Machine-learning estimates, not calculations

a film of Lu(0001) [P6₃/mmc] on Rb₂PtS₂(011) [Immm] was studied in estimated r2SCAN+rVV10 (remark: this method failed a lab check: work of separation), where its work of separation W_sep equals 1.19 J m⁻². Within estimated r2SCAN+rVV10, a film of Ti₈C₅(01-12) [R-3m] on PtGeSe(010) [Pca2₁] (remark: this method failed a lab check: work of separation) is found to have a work of separation W_sep of 2.12 J m⁻². a film of Mo₃B₂(100) [P4/mbm] on LaMg₂(111) [Fd-3m] was studied in estimated r2SCAN+rVV10, where its work of separation W_sep equals 3.09 J m⁻². Within estimated r2SCAN+rVV10, P63/mmc Tb(0001) on P6/mmm ScB2(0001) is found to have a work of separation W_sep of 4.27 J m⁻². Within estimated r2SCAN+rVV10, a film of Ta₂GaC(0001) [P6₃/mmc] on IrGe₄(10-11) [P3₁21] is found to have a work of separation W_sep of 3.75 J m⁻². Pm-3m NdCd(110) on Pm-3m Ca3BiN(110) was studied in estimated r2SCAN+rVV10 (remark: this method failed a lab check: work of separation), where its work of separation W_sep equals 1.33 J m⁻². a film of BiVO₄(010) [C2/c] on Cs₂PtCl₆(100) [Fm-3m] was studied in estimated r2SCAN+rVV10, where its work of separation W_sep equals 0.22 J m⁻². Within estimated r2SCAN+rVV10, a film of CoSi(110) [P2₁3] on Mo₂C(101) [Pbcn] is found to have a work of separation W_sep of 3.69 J m⁻². Pm-3m LaB6(111) on Pna21 ZnCl2(110) was studied in estimated r2SCAN+rVV10 (remark: this method failed a lab check: work of separation), where its work of separation W_sep equals 0.73 J m⁻². Within estimated r2SCAN+rVV10, a film of LaZn(100) [Pm-3m] on MoP(10-10) [P-6m2] is found to have a work of separation W_sep of 3.42 J m⁻². Fm-3m AgCl(100) on C2/m In2Ge2O7(110) was studied in estimated r2SCAN+rVV10, where its work of separation W_sep equals 0.75 J m⁻². Within estimated r2SCAN+rVV10, Pm-3m MgAu(111) on Fm-3m Na2Se(111) (remark: this method failed a lab check: work of separation) is found to have a work of separation W_sep of 0.94 J m⁻². Within estimated r2SCAN+rVV10, a film of CuInSe₂(101) [I-42d] on Ba₂ZnN₂(110) [I4/mmm] is found to have a work of separation W_sep of 1.21 J m⁻². a film of K₃Bi(0001) [P6₃/mmc] on Rb₂TeCl₆(111) [Fm-3m] was studied in estimated r2SCAN+rVV10, where its work of separation W_sep equals 0.34 J m⁻². a film of TaC(100) [Fm-3m] on Dy(10-10) [P6₃/mmc] was studied in estimated r2SCAN+rVV10, where its work of separation W_sep equals 2.61 J m⁻². a film of Hf₂Si(101) [I4/mcm] on CrSi₂(10-10) [P6₂22] was studied in estimated r2SCAN+rVV10 (remark: this method failed a lab check: work of separation), where its work of separation W_sep equals 4.52 J m⁻². a film of Zr(0001) [P6₃/mmc] on Rh₂P(111) [Fm-3m] was studied in estimated r2SCAN+rVV10, where its work of separation W_sep equals 4.06 J m⁻². a film of BaNb₇O₉(001) [P4/mmm] on Ti₅Si₄(001) [P4₁2₁2] was studied in estimated r2SCAN+rVV10, where its work of separation W_sep equals 1.92 J m⁻². a film of NbC(100) [Fm-3m] on Hf₃Ge₂(100) [P4/mbm] was studied in estimated r2SCAN+rVV10, where its work of separation W_sep equals 2.9 J m⁻². Be(0001) on WO3(001) (monoclinic tungsten trioxide structure) was studied in estimated r2SCAN+rVV10 (remark: this method failed a lab check: a work of adhesion's change between two substrates), where its work of separation W_sep equals 1.53 J m⁻². Within estimated r2SCAN+rVV10, a film of Cs(111) [Im-3m] on PtSn₂(111) [Fm-3m] is found to have a work of separation W_sep of 0.98 J m⁻². Within estimated r2SCAN+rVV10, a film of Mo₃Si(110) [Pm-3n] on KI(110) [Fm-3m] (remark: this method failed a lab check: work of separation) is found to have a work of separation W_sep of 0.95 J m⁻². Within estimated r2SCAN+rVV10, a film of CoSi₂(111) [Fm-3m] on GaP(110) [F-43m] (remark: this method failed a lab check: work of separation) is found to have a work of separation W_sep of 1.45 J m⁻². Within estimated r2SCAN+rVV10, a film of LaPb₃(110) [Pm-3m] on Ba₂BiSbO₆(11-20) [R-3] (remark: this method failed a lab check: work of separation) is found to have a work of separation W_sep of 1.44 J m⁻². a film of TiW(111) [Fd-3m] [bcc (111)] on In(110) [I4/mmm] was studied in estimated r2SCAN+rVV10, where its work of separation W_sep equals 2.89 J m⁻². a film of Sn(110) [I4₁/amd] on LaSeF(10-14) [P6₃/mmc] was studied in estimated r2SCAN+rVV10 (remark: this method failed a lab check: work of separation), where its work of separation W_sep equals 0.74 J m⁻². Within estimated r2SCAN+rVV10, a film of Pt₂Ge₃(201) [Pnma] on TaS₃(10-2) [P2₁/m] is found to have a work of separation W_sep of 0.69 J m⁻². the Si₂N₂O(010)–CuAu(101) interface was studied in estimated r2SCAN+rVV10 (remark: this method failed its lab check), where its work of separation W_sep equals 1.4 J m⁻². Within estimated r2SCAN+rVV10, the MgB₂(10−11)–Be(0001) interface (remark: this method has passed no lab check, and failed one on pairs that react) is found to have a work of separation W_sep of 2.6 J m⁻². a film of FeP₂(010) [Pnnm] on Cu₂CdSnTe₄(101) [I-42m] was studied in estimated r2SCAN+rVV10, where its work of separation W_sep equals 1.15 J m⁻². a film of YZn(111) [Pm-3m] on Sb(01-15) [R-3m] was studied in estimated r2SCAN+rVV10, where its work of separation W_sep equals 2.6 J m⁻². Within estimated r2SCAN+rVV10, the MoSi-terminated Mo₃Si(001)–Mo(110) interface (remark: this method has passed no lab check, and failed one on pairs that react) is found to have a work of separation W_sep of 4.85 J m⁻².